Estimates for ideal, clean interfaces

With ML-estimated r2SCAN+rVV10, we obtain for Ama2 Sr2SnS4(010) on Pnma Sr3SiO(001) a work of separation of 1.57 J/m^2.
Calculations on Pd(111) on Ta2Si(101) (CuAl2 structure) with ML-estimated r2SCAN+rVV10 (remark: this method has passed no lab check, and failed one on pairs that react) yield a work of separation of 4.7 J/m^2.
Calculations on a film of Hf2Ge(101) on Tl(10-11) with ML-estimated r2SCAN+rVV10 yield a work of separation of 1.55 J/m^2.
Calculations on a film of HoHg(111) on CoSn2(110) with ML-estimated r2SCAN+rVV10 yield a work of separation of 2.81 J/m^2.
Calculations on a film of TiRe(100) on TaMoN(001) with ML-estimated r2SCAN+rVV10 yield a work of separation of 5.46 J/m^2.
With ML-estimated r2SCAN+rVV10, we obtain for a film of LaCuO2(01-12) on FeSe2(101) a work of separation of 0.58 J/m^2.
With ML-estimated r2SCAN+rVV10, we obtain for Pnma Ru2Si(001) on Fm-3m LaS(100) a work of separation of 2.41 J/m^2.
Calculations on a film of PdGe(011) on AgScO2(01-12) with ML-estimated r2SCAN+rVV10 (remark: this method failed a lab check: work of separation) yield a work of separation of 0.9 J/m^2.
With ML-estimated r2SCAN+rVV10, we obtain for a film of Al(100) on Ti2GaC(0001) a work of separation of 4.04 J/m^2.
Calculations on a film of δ-NbN(100) on Pd3S(110) with ML-estimated r2SCAN+rVV10 yield a work of separation of 1.88 J/m^2.
Calculations on a film of Li(111) on ThP(100) with ML-estimated r2SCAN+rVV10 yield a work of separation of 1.12 J/m^2.
With ML-estimated r2SCAN+rVV10, we obtain for a film of tetragonal YSi2(101) on Ru2Si(001) a work of separation of 3.49 J/m^2.